Q: What does ML-r²SCAN+U give for monoclinic V2ScRbO7(100) surface (P2/c, No. 13)?
A: The ionization potential is 5.80 eV.

Task: estimate the ML-r²SCAN+rVV10 result for trigonal GaInGeF6(0001) surface (P3m1, No. 156).
Answer: ionization potential 6.01 eV

Task: estimate the ML-r2SCAN meta-GGA result for triclinic ZrMgNdNaSi2N6(1-11) surface (P-1, No. 2) (remark: 4f levels left out).
Answer: ionization potential 4.03 eV

Task: estimate the ML-r2SCAN meta-GGA result for the (120) face of orthorhombic zinc silicon diphosphide (ZnSiP2) (Pna21, No. 33).
Answer: ionization potential 5.52 eV

Task: estimate the ML-r2SCAN meta-GGA result for hexagonal Ta4SrS11(11-20) surface (P6322, No. 182).
Answer: ionization potential 6.14 eV

Q: What does ML-r2SCAN meta-GGA give for monoclinic Ga4GeO8(20-1) surface (C2/m, No. 12)?
A: The ionization potential is 8.31 eV.

Task: estimate the ML-r2SCAN meta-GGA result for the (101) surface of Bi3O4(NO3)2 (P2).
Answer: ionization potential 6.89 eV

Task: estimate the ML-r2SCAN meta-GGA result for the (010) surface of BaAlBO4 (Pnma).
Answer: ionization potential 5.18 eV